Properties predicted by machine learning.

## Ca-Ru-Ga compound CaRu2Ga3 (space group P6/mmm)
ML-DFT-r2SCAN results
predicted band gap: 0.00 eV